crystal & symmetry & case & theory & remark & result \\
\hline
LiIO₄·3H₂O (0001) & P6₃mc & - & ML-r2SCAN+rVV10 & - & ionization energy 7.16 eV \\
NpCeNa₂S₄ (001) & P2/m & from the bulk band edges & ML-r²SCAN & - & ionization energy 2.21 eV \\
interface of GaAsP (P fraction 0.25) with In₀.₃₁₂₅Al₀.₆₈₇₅As₀.₈₇₅P₀.₁₂₅ (substrate: GaSb(001)) & - & - & ML-HSE06 with spin–orbit coupling & this method failed a lab check & hole barrier from the first layer into the second 0.43 eV \\
TaC(100)/single-layer MoTe₂ contact & - & - & ML-r2SCAN+rVV10 with HSE06 band edges & this method failed a lab check & electron barrier 0.27 eV \\
interface of ZnSeTe (Te fraction 0.625) with InGaP (In fraction 0.6875) (substrate: InP(110)) & - & - & ML-HSE06 with spin–orbit coupling & this method failed a lab check & hole barrier from the first layer into the second 0.10 eV \\
Au₁₈Sn₅Ag₂₅La₁₂ & P6̄m2 & - & ML-r²SCAN & - & estimated band gap 0.00 eV \\
Y₂K₂B₂TeO₁₀ & P2₁/c & - & ML-HSE & - & estimated band gap 5.05 eV \\
Mn₂Zn₁₄Ge₃Au₉ & C2/m & - & ML-r²SCAN & - & energy of formation -0.13 eV/atom \\
SnAl₂CaAs₄ (110) & I4̄2m & from the bulk band edges & ML-HSE & - & ionization energy 5.03 eV \\
Rb₄TeS₄ & C2/m & - & ML-r2SCAN+rVV10 & - & energy of formation -1.00 eV/atom \\
Na5ReCO3F8 & R-3c & - & ML-r²SCAN & - & electronic permittivity 2.11 \\
spinel Mg₂GeO₄(111)/hexagonal ZnO(0001)A & - & - & ML-r2SCAN+rVV10 with HSE06 band edges & - & valence offset (film less substrate) -1.15 eV \\
IrNiCu₆ & C2/m & - & ML-r²SCAN & - & estimated band gap 0.00 eV \\
amorphous B85Y15 oxide & - & - & ML-r2SCAN with HSE06's shift & a learned potential made the glass; this method failed a lab check & estimated Tauc gap 7.03 eV \\
interface of CaHfO₃ with Ba₀.₅Sr₀.₅Hf₀.₅Ge₀.₅O₃ (substrate: Ca₀.₅Pb₀.₅SnO₃(001)) & - & - & an ML model of a dielectric-dependent hybrid with spin–orbit coupling & this method failed a lab check & hole barrier from the first layer into the second -0.03 eV \\
Ti5ZnHf3 & P63/mcm & - & ML-r²SCAN & - & shear modulus 59 GPa \\